tetragonal Ir<sub>2</sub>ZnGe<sub>2</sub> (I4/mmm), (103) surface plane / an ML model of the study of adsorption in HSE06+D4 (starting from r²SCAN's structures) / adsorption energy of O by HSE06+D4: 0.61 eV
monoclinic CrTiTe<sub>4</sub> (P2/m), (001) surface plane / ML-DFT-r2SCAN / adsorption energy of CO by r2SCAN: -0.25 eV
orthorhombic TiRhSn (Pnma), (101) surface plane / ML-DFT-r2SCAN / adsorption energy of F by r2SCAN: -2.05 eV
HfSnSe4 (C2/m), (100) surface / ML-RPBE / adsorption energy of H by RPBE: 0.37 eV
cubic TaFe<sub>2</sub>Zn (Fm-3m), (110) surface plane / ML-RPBE / adsorption energy of O by RPBE: -1.66 eV
rhombohedral PdMoF<sub>6</sub> (R-3), (01-12) surface plane / an ML model of the study of adsorption in HSE06+D4 (starting from r²SCAN's structures) / adsorption energy of CO by HSE06+D4: -0.80 eV
hexagonal TiAu<sub>3</sub> (P6<sub>3</sub>/mmc), (0001) surface plane / ML-BEEF-vdW, on RPBE's structures / adsorption energy of CO by BEEF-vdW: -0.83 eV
orthorhombic V<sub>3</sub>Ru<sub>2</sub>O<sub>12</sub> (Pbcn), (011) surface plane / ML-RPBE / adsorption energy of OOH by RPBE: 4.08 eV
orthorhombic Hf<sub>5</sub>Ge<sub>2</sub>Sb<sub>2</sub> (Cmce), (100) surface plane / ML-RPBE / adsorption energy of S by RPBE: -2.36 eV
rhombohedral Sc<sub>3</sub>AsTe<sub>2</sub> (R-3m), (01-12) surface plane / ML-RPBE / adsorption energy of H by RPBE: -0.48 eV
orthorhombic ordered Mg<sub>0.75</sub>Hg<sub>0.25</sub>Se (Pmn2<sub>1</sub>), (110) surface plane / ML-BEEF-vdW, on RPBE's structures / adsorption energy of S by BEEF-vdW: 0.41 eV
trigonal CdZrTeO<sub>6</sub> (P312), (11-22) surface plane / an ML model of the study of adsorption in HSE06+D4 (starting from r²SCAN's structures) / adsorption energy of OH by HSE06+D4: 1.34 eV
monoclinic Sr<sub>4</sub>Ca<sub>8</sub>Mg (C2/m), (20-1) surface plane / ML-RPBE / adsorption energy of C by RPBE: 2.59 eV
Ti10As4W3S5 (P63/m), (10-11) surface / an ML model of the study of adsorption in HSE06 (starting from r²SCAN's structures) / adsorption energy of H by HSE06: -1.13 eV
tetragonal Zr<sub>5</sub>Co<sub>4</sub>Hg (P4/mmm), (100) surface plane / ML-DFT-r2SCAN / adsorption energy of H2O by r2SCAN: -0.95 eV
cubic Pd<sub>9</sub>N<sub>7</sub> (Pm-3m), (110) surface plane / ML-RPBE / adsorption energy of Cl by RPBE: -0.70 eV
Fe3Co3Ge2 (Pmn21), (010) surface / ML-DFT-r2SCAN / adsorption energy of CO by r2SCAN: -1.77 eV
rhombohedral SnAs<sub>3</sub> (R-3m), (0001) surface plane / ML-RPBE / adsorption energy of OH by RPBE: 0.50 eV
monoclinic Sr<sub>6</sub>Mg<sub>6</sub>FeAu<sub>11</sub>Sn<sub>12</sub> (Pm), (11-1) surface plane / ML-RPBE / adsorption energy of S by RPBE: -1.30 eV
cubic zirconium (Fm-3m), (111) surface plane / ML-RPBE / adsorption energy of OH by RPBE: -2.12 eV
rhombohedral YBi<sub>3</sub>O<sub>6</sub> (R3), (11-23) surface plane / ML-DFT-r2SCAN / adsorption energy of N by r2SCAN: 2.10 eV
cubic Sc<sub>2</sub>RuRh (Fm-3m), (111) surface plane / ML-RPBE / adsorption energy of H by RPBE: -0.81 eV
Li2TlBi (Fm-3m), (331) surface / an ML model of the study of adsorption in HSE06+D4 (starting from r²SCAN+rVV10's structures) / adsorption energy of O by HSE06+D4: -0.23 eV
U2Cu2As3O (P4/nmm), (001) surface / ML-RPBE / adsorption energy of C by RPBE: 3.49 eV